Machine-learning estimates for known or invented materials (not simulated directly).

Formula, Symmetry, System, Method, Remark, Result
ZnAlPS, Pmn21, T = 300 K, ML-r2SCAN, -, isotope-pure lattice thermal conductivity (LTC) 20 W m⁻¹ K⁻¹
In0.1875Al0.625Ga0.1875N/AlN heterostructure on a (0001) ZnO substrate, -, -, ML-HSE06+SOC, this method failed a lab check, conduction-band offset (AlN minus In0.1875Al0.625Ga0.1875N) 1.1 eV
MgTe (magnesium telluride), P63/mmc, In_Mg center, ML-r2SCAN+rVV10 with HSE06 band edges, further charges may be stable, (+/0) thermodynamic transition level above the valence band edge 1.0 eV
Ba4PdAg2, C2/m, (31-1)-oriented surface, ML-r2SCAN, -, surface energy σ 0.4 J/m2
"P63/mmc MoSe2(0001) covered by I-42d ZnCN2(110), fit 2", -, -, ML-r2SCAN+rVV10, this method failed a lab check, work of separation per unit area 0.3 J/m2
In(101) deposited on YF3(001) (β-YF3 type), -, -, ML-r2SCAN+rVV10, this method failed a lab check, interface separation energy 0.4 J/m2
Y0.5La0.5ScO3/LaScO3 heterostructure on a (001) LSAT substrate, -, -, an ML model of a dielectric-dependent hybrid+SOC, this method failed a lab check, conduction-band offset (LaScO3 minus La0.5Y0.5ScO3) -0.2 eV
MgPt2Ag, P4/mmm, (201)-oriented surface, an ML model of the study of adsorption in HSE06 (starting from r2SCAN's structures), -, CO adsorption energy (HSE06) -1.9 eV
Al with F in solid solution (700 K), -, -, ML-r2SCAN, -, free energy of grain boundary segregation -0.7 eV
Co4AlB4, Immm, (001)-oriented surface, an ML model of the study of adsorption in HSE06 (starting from r2SCAN's structures), -, HSE06-calculated hydrogen adsorption energy ΔE_H -0.4 eV
Ni4PdMg, Cmmm, -, ML-r2SCAN, -, plasma frequency ω_p 4.9 eV
film of Pbca ZnAs(010) on P-3m1 Mg3Nb6O11(0001), -, -, ML-r2SCAN+rVV10 with HSE06 band edges, -, valence-band offset (ZnAs minus Mg3Nb6O11) -0.1 eV